Estimates, from a fitted model

For each compound: ML-estimated shear modulus [GPa]; ML-estimated melting point [K]; ML-estimated Debye temperature [kelvin]; ML-estimated volume per atom [Å³]
Sn0.99Cu0.01S2 | 20.9, 1000, 230, 23
cobalt hexafluorosilicate | 36.0, 860, 450, 11.6
TiC2O2 | 29.3, 1200, 430, 12.9
W0.5Mo0.5Rh8 | 141, 2000, 440, 13.9
AgF4 | 11.4, 410, 210, 13.5
FeWO3 (#61) | 67, 1600, 410, 11.0